# Machine-learning estimates

* Cu2InTi3S8 (R-3m): ML-r²SCAN Poisson's ratio σ 0.31